Estimates, from a fitted model

# ML-estimated bulk modulus [GPa]; ML-estimated formation enthalpy [eV/atom]; ML-estimated isotropic shear modulus [GPa]
LiScCr4O8 is 187, -2.68, 79
Sr(HO)2 is 31.8, -2.01, 19.6
Ir0.9Os0.1 is 347, 0.00, 221
hafnium tetraboride is 254, -0.62, 196
Y(Fe2Sn)2 is 96, -0.26, 46.3
Ni0.3Pt0.7 is 252, -0.06, 84
Mg3P2I0.05O7.95 is 87, -3.02, 48.5
FeGeBi2S6 is 39.6, -0.42, 22.0